# A fitted model's guesses for possibly hypothetical materials (not first-principles results)

1. bismuth telluride (Bi₂Te₃) (Pnma): ML-G0W0 with spin-orbit coupling estimated energy band gap 0.69 eV
2. Dy₂Co₃Se₅ (R3̄m): ML-DFT (r2SCAN) unscreened plasma frequency ω_p from the r²SCAN functional 1.08 eV
3. amorphous Se91La9 oxynitride with 38% N: ML-DFT (r2SCAN) (remark: a learned potential made the glass) estimated gap with tail states 2.25 eV
4. Na4Bi3SbSe2S6 (P212121), (120) surface, from the bulk band edges: ML-hybrid DFT (HSE06) ionization energy 5.31 eV